Learned estimates of DFT results for known or invented materials.

TaVP2O10 (Cmmm)
functional: ML-r2SCAN+U
formation energy: -2.51 eV/atom

C14H26Mg2O12Hg (P-1)
functional: ML-r2SCAN+rVV10
formation energy: -0.71 eV/atom

Ba2BCdO6 (Fm-3m)
functional: ML-r²SCAN
formation energy: -2.17 eV/atom

monoclinic RhPO4 (C2/m)
functional: ML-r²SCAN
formation energy: -1.70 eV/atom

La2Ni3Ga4Al (P-4m2)
functional: ML-r²SCAN
formation energy: -0.60 eV/atom

rhombohedral Ca12AgPd3Au32 (R3m)
functional: ML-r²SCAN
formation energy: -0.61 eV/atom

monoclinic Li3Ni2OsO6 (C2/m)
functional: ML-r2SCAN+U+rVV10
formation energy: -1.65 eV/atom

orthorhombic ordered Mg1.5Zn1.5In4 (Immm)
functional: ML-r²SCAN
formation energy: 0.02 eV/atom

monoclinic Mn2RhRu6 (C2/m)
functional: ML-r²SCAN
formation energy: -0.01 eV/atom

YSiBr5 (P21/m)
functional: ML-r2SCAN+rVV10
formation energy: -1.43 eV/atom

tetragonal La2Au3Be4Ge (P-4m2)
functional: ML-r²SCAN
formation energy: -0.52 eV/atom

tetragonal LiHg2AlS4 (I-4)
functional: ML-r2SCAN+rVV10
formation energy: -0.83 eV/atom